Values estimated by a neural network for known or invented materials:

Q: What does ML-HSE06 with spin–orbit coupling give for In0.1875Ga0.8125As/In0.0625Al0.8125Ga0.125As on InP(001) (remark: this method failed a lab check)?
A: The electron barrier from In0.1875Ga0.8125As into In0.0625Al0.8125Ga0.125As is 0.62 eV.

Q: What does ML-DFT-r2SCAN give for AuIn2PSe2 (I-4m2)?
A: The predicted E_g is 0.00 eV.

Q: What does ML-DFT-HSE06 give for a vacant P site (Va_P) in In13Ga14Sn2P27 (R3) (remark: further charges may be stable)?
A: The (1+/0) charge transition level above the VBM is 0.44 eV.

Q: What does ML-DFT-r2SCAN give for the (100) surface plane of strontium metavanadate (P2_1) (from the bulk band edges)?
A: The ionization potential is 8.60 eV.